Estimated by a model fitted to DFT

C2/m TaAs2(20-1) on I4/mcm Ni2B(101) | estimated r²SCAN+rVV10 | work of interfacial separation: 2.71 J m-2
cubic RbCaF3(100) with a monoclinic Y2Si2O7(010) overlayer | estimated r²SCAN+rVV10 | work of interfacial separation: 1.4 J m-2
I-43d Cu15Si4(110) on Fm-3m Ag(110) | estimated r²SCAN+rVV10 | work of interfacial separation: 2.4 J m-2
rhombohedral CdCN2(01-12) with a rhombohedral RbErO2(10-14) overlayer | estimated r²SCAN+rVV10 | work of interfacial separation: 0.8 J m-2
cubic NiAl(110) with a hexagonal Mg(10-11) overlayer | estimated r²SCAN+rVV10 | work of interfacial separation: 2 J m-2
R-3m PtCoO2(01-12) on C2/m Sc2Si2O7(110) | estimated r²SCAN+rVV10 (remark: this method failed a lab check: work of separation) | work of interfacial separation: 0.91 J m-2
F-43m ZnS(110) on P2/c YTaO4(010) | estimated r²SCAN+rVV10 | work of interfacial separation: 0.57 J m-2
P63/mcm Zr5Al3C(10-11) on Immm RbO(011) | estimated r²SCAN+rVV10 (remark: this method failed a lab check: work of separation) | work of interfacial separation: 1.05 J m-2